Estimated by a model fitted to DFT

formula  space group  system  functional  remark  result
4H-SiC  P63mc  single P atom replacing C as a nearest neighbour of substitutional N on the Si site  estimated HSE06  shallow levels aren't counted  (+2/+1) level measured from the valence band maximum 1.14 eV
monoclinic HfO2  -  nearest-neighbour configuration of the B-on-Hf substitution and the Ni interstitial  estimated HSE06  -  binding energy with the Fermi level at the conduction band's bottom 1.57 eV